{"formula": "GeMo2N4(102) surface", "sg": "Amm2", "xc": "ML-RPBE", "E_ad of N using RPBE [eV]": 0.02}
{"formula": "YCo2Zn20(110) surface", "sg": "Fd-3m", "xc": "ML-DFT (r2SCAN)", "meta-GGA (r2SCAN) adsorption energy for *C [eV]": 2.39}